Estimated by a model fitted to DFT

ML-r²SCAN+rVV10 run on rutile-type RuO2(101)/orthorhombic YSi(010) interface finished: work of separation = 3.11 J/m²
ML-r²SCAN+rVV10 run on La(111) on Al2SiO5(001) (andalusite structure) (remark: this method failed a lab check: a work of adhesion's change between two substrates) finished: work of separation = 1.78 J/m²
ML-r²SCAN+rVV10 run on orthorhombic Cu2GeTe3(010)/hexagonal SrAgP(10-14) interface (remark: this method failed a lab check: work of separation) finished: work of separation = 1.25 J/m²
ML-r²SCAN+rVV10 run on C49 HfGe2(010)/monoclinic Ta2O5(110) interface (remark: this method failed a lab check: work of separation) finished: work of separation = 1.67 J/m²
ML-r²SCAN+rVV10 run on B2 LiTl(110)/Co2Si-type Ni2Ge(100) interface finished: work of separation = 1.82 J/m²
ML-r²SCAN+rVV10 run on Sc(0001) bonded to Nb-terminated NbB2(0001) (remark: this method has passed no lab check, and failed one on pairs that react) finished: work of separation = 4.05 J/m²
ML-r²SCAN+rVV10 run on orthorhombic PtGe2(110)/hexagonal CdS(0001)A interface (remark: this method failed a lab check: work of separation) finished: work of separation = 0.91 J/m²
ML-r²SCAN+rVV10 run on cubic Pd3Sn(100)/tetragonal K2UO4(001) interface (remark: this method failed a lab check: work of separation) finished: work of separation = 0.63 J/m²
ML-r²SCAN+rVV10 run on trigonal NiTe2(0001)/cubic Laves phase HfMo2(111) interface finished: work of separation = 3.11 J/m²
ML-r²SCAN+rVV10 run on Chevrel-phase Mo3Te4(10-11)/orthorhombic Ba2ZnBi2(010) interface (remark: this method failed a lab check: work of separation) finished: work of separation = 0.92 J/m²
ML-r²SCAN+rVV10 run on P-43m Cu3NbSe4(110) on I41/amd HfSiO4(101) finished: work of separation = 0.7 J/m²
ML-r²SCAN+rVV10 run on M'-type GdTaO4(010)/tetragonal Tb2O2Te(103) interface finished: work of separation = 0.99 J/m²
ML-r²SCAN+rVV10 run on α-Al(111)/tetragonal SrGa4(101) interface finished: work of separation = 1.5 J/m²
ML-r²SCAN+rVV10 run on orthorhombic Y4C5(110)/orthorhombic Al2TiO5(011) interface (remark: this method failed a lab check: work of separation) finished: work of separation = 1.15 J/m²
ML-r²SCAN+rVV10 run on hexagonal YCu5(0001)/rhombohedral B(10-11) interface (remark: this method failed a lab check: work of separation) finished: work of separation = 4.01 J/m²
ML-r²SCAN+rVV10 run on face-centered cubic Pb(100)/NaCl-type NdS(100) interface finished: work of separation = 0.85 J/m²